Surrogate-model predictions

| compound | functional | remark | W_sep [J m⁻²] |
|---|---|---|---|
| R-3c Ti2O3(01-12) on 4H SiC(11-20) | surrogate r2SCAN+rVV10 | this method failed a lab check: work of separation | 2.63 |
| P213 PtAl(110) on P4/mmm Sr2Nb5O9(001) | surrogate r2SCAN+rVV10 | - | 2.04 |